# A fitted model's guesses for real and hypothetical materials (not first-principles results)

According to ML-DFT-r2SCAN, trigonal AsCe2N2 [P-3m1] has a spontaneous magnetization of 0.014 T.
According to ML-r2SCAN+U, monoclinic Co2FeGaO6 [Pc] has a spontaneous magnetization of 0.003 T.